Machine-learning estimates, not calculations

## P4132 Mo3Al2C(110) on P63/mmc PtSn(10-10)
ML-estimated r2SCAN+rVV10 results
interface separation energy: 2.79 J m-2

## P6/mmm YGa2(10-11) on Fm-3m LuS(100)
ML-estimated r2SCAN+rVV10 results
interface separation energy: 1.35 J m-2

## film of orthorhombic PdSi(101) on trigonal La2O2S(0001)
ML-estimated r2SCAN+rVV10 results
remark: this method failed a lab check: work of separation
interface separation energy: 1.08 J m-2

## Ni(111)/Ta-terminated TaN(10−11) (tungsten carbide type) stack
ML-estimated r2SCAN+rVV10 results
remark: this method has passed no lab check, and failed one on pairs that react
work of interfacial separation per unit area: 4.58 J m-2

## film of hexagonal Ti2AlC(0001) on rhombohedral ZnTiO3(0001)
ML-estimated r2SCAN+rVV10 results
remark: this method failed a lab check: work of separation
interface separation energy: 3.64 J m-2

## film of tetragonal Nb5Se4(110) on cubic RbCl(110)
ML-estimated r2SCAN+rVV10 results
remark: this method failed a lab check: work of separation
interface separation energy: 0.33 J m-2

## film of tetragonal Nb5Ge3(101) on cubic Al(111)
ML-estimated r2SCAN+rVV10 results
interface separation energy: 2.89 J m-2

## film of hexagonal Al5C3N(0001) on cubic MgAl2O4(111)
ML-estimated r2SCAN+rVV10 results
interface separation energy: 2 J m-2